# Output of a DFT surrogate for real and hypothetical materials

NaYS₂(0001) [R-3m]/BN(110) [F-43m] interface | ML-r2SCAN+rVV10 with HSE06 band edges | E_v(film) - E_v(substrate) 3.62 eV